Machine-learning estimates, not calculations

ZnSe (space group F-43m), Ru migration by the interstitial mechanism, zinc-blende, charge +4
functional: ML-r2SCAN
hopping barrier for long-range diffusion: 1.32 eV

ZnTe (space group F-43m), interstitial In atom [+3], zinc-blende
functional: estimated HSE06
migration enthalpy: 1.12 eV

LiTaO3, +3 state of interstitial Ga atoms, rhombohedral
functional: ML-HSE06
diffusion barrier: 1.93 eV

rutile TiO2, diffusing Ni interstitials, q = +4
functional: estimated r2SCAN
migration barrier: 1.66 eV

ZnS (space group F-43m), Si on interstitial sites [-2], zinc-blende
functional: ML-estimated r2SCAN
hopping barrier for long-range diffusion: 1.01 eV

Al2O3, interstitial I atom in the +1 charge state, corundum
functional: ML-estimated r2SCAN
migration enthalpy: 1.61 eV

Cu2O (space group Pn-3m), Sb on interstitial sites in the +3 charge state, cuprite
functional: ML-r2SCAN
rate-limiting migration barrier: 0.94 eV

SrTiO3 (space group I4/mcm), diffusing Mo interstitials with charge +2, tetragonal
functional: ML-r2SCAN
energy barrier for diffusion (excluding formation): 1.69 eV

Ge (space group Fd-3m), titanium migration by the vacancy mechanism, diamond-cubic, on Ge's site, paired with a vacancy of Ge, charge -1
functional: surrogate r2SCAN
kinetic barrier to long-range diffusion: 1.21 eV

zinc-blende GaP, Mo atom at an interstitial site with charge +3
functional: ML-estimated r2SCAN
migration barrier: 1.61 eV

tetragonal ZrO2, B interstitial in charge state -1
functional: ML-predicted r2SCAN
kinetic barrier to long-range diffusion: 1.46 eV

bixbyite In2O3, diffusing Ti interstitials in the +3 charge state
functional: ML-estimated HSE06
long-range migration barrier: 1.47 eV